As2O3 (P2_1/c), temperature: 300 | ML-r2SCAN+rVV10 | average lattice thermal conductivity κL at 300 K without isotope scattering (Boltzmann transport equation, r2SCAN) 2.0 W/(m·K)
Na4PbSi2Te6 (P-1) | ML-r2SCAN+rVV10 | effective mass (holes) 1.1 mₑ
TiMoTc2 (Fm-3m) | ML-r2SCAN meta-GGA | intrinsic resistivity at 300 K 11 micro-ohm cm
a-SiO2/a-HfO2 (oxide layer: 75% Ti + 25% U) | ML-r2SCAN meta-GGA (remark: a learned potential made the glass; this method failed a lab check; the HfO2 is largely crystalline) | threshold voltage shift -0.18 V
Fm-3m AgCl(100) on Fm-3m Au(100) | ML-r2SCAN+rVV10 (remark: this method failed a lab check) | ideal work of separation (W_sep) 1.1 J m-2
Ru(0001) on KCl(110) (rock salt structure) | ML-r2SCAN+rVV10 (remark: this method failed a lab check) | separation work 0.5 J m-2
MgBr2·6H2O (C2/m), O interstitial | ML-r2SCAN with HSE06 band edges (remark: further charges may be stable) | trap level Et − Ev (0/+1) 1.1 eV
K3Au3Sb2 (R-3m), (01-15) surface plane, from the bulk band edges | ML-HSE06 hybrid DFT | ionisation energy 3.6 eV
Mg14ZnFeO16 (P4/mmm), neutral Mg vacancy defect, Mg-rich conditions | ML-r2SCAN+U | ΔEf 4.2 eV
amorphous Ta71Si29 oxide | ML-r2SCAN+rVV10 (remark: a learned potential made the glass) | Young's modulus E 81 GPa
Ir2TeN4 (Fddd), N vacancy | ML-HSE06 hybrid DFT (remark: further charges may be stable) | trap level Et − Ev (−1/0) 0.6 eV
Cmcm ScSi(111) on Fm-3m LaS(100) | ML-r2SCAN+rVV10 (remark: this method failed a lab check) | ideal work of separation (W_sep) 1.3 J m-2
PaTa3Al2Ni2O12 (P-1) | ML-r2SCAN meta-GGA | modulus of elasticity in shear 93 GPa
amorphous indium-germanium-tellurium (7 at.% In, 51 at.% Ge and 42 at.% Te) | ML-r2SCAN+rVV10 (remark: a learned potential made the glass) | Young's modulus E 37 GPa
Mg2MnSe2S6 (C2/m), 300 K | ML-r2SCAN meta-GGA | lattice thermal conductivity κl in the absence of isotopic disorder 5 W/(m·K)
C2H8O10 (P2_1/c) | ML-r2SCAN+rVV10 | estimated VBM–CBM gap 6.1 eV
Cs2Zn20PbC2O25 (C2) | ML-r2SCAN, quasi-harmonic to first order | direction-averaged linear expansion coefficient αL(300 K) computed with the r2SCAN functional 6 ppm/°C
amorphous Si25B12.3O50.7N11.9 | ML-r2SCAN with HSE06's shift (remark: a learned potential made the glass; this method failed a lab check) | estimated optical band gap Eg from the Tauc plot 5.8 eV
Mg3ZnO4 (Cm), Fe on Zn's site, in the growth that favours it most | ML-r2SCAN with HSE06 band edges (remark: further charges may be stable) | formation energy with the Fermi level at midgap -0.2 eV
BaZrTeO6 (P312), (0001) surface plane | ML-r2SCAN meta-GGA | ionisation energy 4.8 eV
K7Mo3O13 (Cmc2_1), Mo vacancy migration, ion charge: 2, path: the easiest | ML-HSE06 on a learned potential's paths | barrier height for migration 1.7 eV
Ni (001)/VB (111) (CrB type) | ML-r2SCAN+rVV10 (remark: this method failed a lab check) | separation work 5.1 J m-2
Zr2Si contact on InAlAs2 (110) | ML-r2SCAN meta-GGA | specific interface energy γi 0.5 J m-2
ordered ZnS0.75Se0.25 (P-43m), S_Zn + Zn_S antisite pair, charge: 0 | ML-r2SCAN+rVV10 | site-exchange energy for two neighboring atoms 6.8 eV
KPt4Ga4 (I422) | ML-r2SCAN meta-GGA | modulus of elasticity in shear 33 GPa
junction between Zn0.1875Cd0.8125Te and CdS0.25Te0.75, pseudomorphic on CdTe(001) | ML-HSE06+SOC (remark: this method failed a lab check) | conduction band offset of CdS0.25Te0.75 with respect to Zn0.1875Cd0.8125Te -0.3 eV
Tb2ZnS4 (Pnma) | ML-r2SCAN meta-GGA | modulus of elasticity in shear 29 GPa
Cs3HgF6 (P2_1/c), (100) surface plane, from the bulk band edges | ML-r2SCAN meta-GGA | ionisation energy 5.7 eV
Co3GeSi2 (P6/mmm) | ML-r2SCAN meta-GGA | estimated VBM–CBM gap 0.0 eV
SrVPd2Au2 (Cm), (201) surface | ML-r2SCAN meta-GGA | work function 3.6 eV
Sc2OsPb (Fm-3m) | ML-r2SCAN meta-GGA (remark: without LO-TO splitting) | top zone-centre optical mode 227 cm⁻¹
3C-SiC covered by Ge0.7Er0.3O1.85 | ML-r2SCAN with hybrid band edges (remark: a learned potential made the glass; this method failed a lab check; 4f levels left out) | conduction band offset of Ge0.7Er0.3O1.85 with respect to 3C-SiC 1.2 eV